Provenance: each value below was estimated by a machine-learned model emulating the named method, and none was calculated or measured. Some random noise has been added.

Evaluating the binding energy of the complex for neutral pair from neutral constituents (positive = bound) for vanadium on Si's site next to interstitial Cl in diamond cubic Si (Fd-3m) with ML-estimated HSE06 hybrid DFT gives about 1.82 eV.
When Ti-terminated Mn5Si3-type Ti$_5$Si$_3$(0001) covered first with boron at 3/4 monolayer coverage and then with In(101) (remark: this method has passed no lab check, and failed one on pairs that react) is treated with ML-estimated r2SCAN+rVV10, the interfacial work of separation is 1.8 J/m^2.
[ML-estimated HSE06 hybrid DFT] The binding energy (positive if they attract) (between neutral defects) for P on Si's site next to interstitial Ag in zinc-blende SiGe (F-43m, an ordered alloy) is 0.4 eV.
System: Bi(0001) in contact with W-terminated CuAl2-type W$_2$B(001) across an interface containing 4.9 magnesium atoms per square nanometre (remark: not checked against measurements); functional: ML-estimated r2SCAN meta-GGA; work of separation: 1.6 J/m^2.
Next is the tantalum interstitial at an interface site in the VIr/Si(001) stack (remark: an idealized interface), where ML-estimated r2SCAN meta-GGA puts the bulk-to-interface segregation energy at -2.8 eV.
[ML-estimated r2SCAN meta-GGA] The work of separation (relaxed, with the impurity staying on whichever surface gives the lower energy) for the Ag(111)/Zr-terminated aluminium diboride-type ZrB$_2$(0001) interface after the addition of oxygen at 0.44 monolayer coverage (remark: not checked against measurements) is about 1.17 J/m^2.
For the binding energy Eb for neutral pair from neutral constituents (energy cost of separating the pair) for Si on P's site next to Te on P's site in zinc-blende GaP (F-43m), the ML-estimated HSE06 hybrid DFT value is 2.19 eV.
For the complex formed when interstitial palladium joins a cluster of one Se substituted next to a vacancy in α-germanium (remark: all defects neutral), ML-estimated HSE06 hybrid DFT gives the interstitial-to-cluster binding energy as 3.0 eV.
We report the ML-estimated HSE06 hybrid DFT pairing energy (neutral defects, isolated defects minus complex) for a complex of Te incorporated on the O sublattice and Ca incorporated on the Zn sublattice (Te_{O}–Ca_{Zn}) in wurtzite zinc oxide (P63mc) as 0.0 eV.
Going by ML-estimated HSE06 hybrid DFT, the pair dissociation energy (energy needed to split the neutral pair into isolated neutral defects) for a single molybdenum adatom in the first coordination shell of an adsorbed tungsten atom in ML MoSe$_2$ should be 1.8 eV.
[ML-estimated r2SCAN meta-GGA] The work of adhesion (energy per area to part the interface into relaxed surfaces, leaving the impurity where the energy is lower) for the Na(110)/B-terminated rhombohedral MoB2-type MoB$_2$(0001) boundary decorated with a sheet density of 5.7e14 sulfur atoms per cm² (remark: not checked against measurements) is 0.82 J/m^2.
The table lists the ML-estimated r2SCAN+rVV10 separation energy per unit area (after relaxation, impurity kept on the side that minimizes the energy) for Pb(111) on Ti-terminated Mn5Si3-type Ti$_5$Si$_3$(10$\bar{1}$1) with 1.08 ML of nitrogen where the two meet (remark: this method has passed no lab check, and failed one on pairs that react) as about 0.8 J/m^2.
The predicted segregation energy per atom (most stable interface position minus a position inside the semiconductor) for Er on SiGe(001) with interstitial oxygen at the interface (remark: an idealized interface), using ML-estimated r2SCAN meta-GGA, is about -3.2 eV.
For Mn on Si's site next to Sc on Ge's site in zinc-blende SiGe (F-43m, an ordered alloy), the ML-estimated HSE06 hybrid DFT association energy (isolated defects minus complex) for neutral defects is 1.6 eV.
Checked the ML-estimated HSE06 hybrid DFT binding energy (positive if they attract) (between neutral defects) for the Co–vacancy complex (Co_i–v_Sc) in cubic Sc2O3 and got 9.1 eV.
The short answer is that the ML-estimated r2SCAN meta-GGA minimum segregation energy (interface minus semiconductor interior, at the most favourable site) for an interstitial niobium atom at the interface that SiGe(001) forms with Ru (remark: an idealized interface) is -3.1 eV.
If ML-estimated r2SCAN+rVV10 is used for the CuAu(101)/rutile-type ZnF$_2$(110) boundary decorated with 1.1e15 atoms/cm² of zirconium (remark: this method failed a lab check: a work of adhesion's change between two substrates), the resulting impurity-modified work of separation is about 2.3 J/m^2.
The entry for a single titanium interstitial at the interface that Ge(111) forms with Ni$_2$P (remark: an idealized interface) records the ML-estimated r2SCAN meta-GGA solute segregation energy (energy with the dopant at its preferred interface site less that with it in the semiconductor) as -4.23 eV.
